Estimates from a network trained on simulations for possibly hypothetical materials

Formula  Symmetry  Method  Largest longitudinal e [C/m²]
AlCd₂AgSeS₃  Pm  ML-DFT (r2SCAN)  0.4
Al3InAg4Ge4Se16  P3  ML-r2SCAN+rVV10 and r2SCAN  0.2